Neural-network predictions for real and hypothetical materials:

Cr2O3 (P-1); ML-r2SCAN+U; maximum phonon gap width Δω_max: 9 cm-1